# Estimates from a network trained on simulations

| crystal | functional | remark | per-atom formation energy [eV per atom] |
|---|---|---|---|
| amorphous SiO2-Ta2O5 (molar ratio 95.8:4.2) | ML-DFT (r2SCAN) | a learned potential made the glass | -2.9 |